Formula, Functional, Remark, low-frequency dielectric constant
non-crystalline Al24S37Si10Te29, ML-r²SCAN, a learned potential made the glass, 10.1
"non-crystalline LuHfOxNy (Lu:Hf = 62:38, O:N = 77:23)", ML-r²SCAN, a learned potential made the glass, 18.8
amorphous Si71Ta29 oxide, ML-r²SCAN, a learned potential made the glass, 6.31
amorphous Zn51Ni39Lu10 oxide, ML-r²SCAN, a learned potential made the glass, 13.3